{"formula": "K2ScAu3Se4", "sg": "Cc", "xc": "ML-r²SCAN+rVV10", "predicted smallest valence-to-conduction band separation at the same k-point [eV]": 1.7}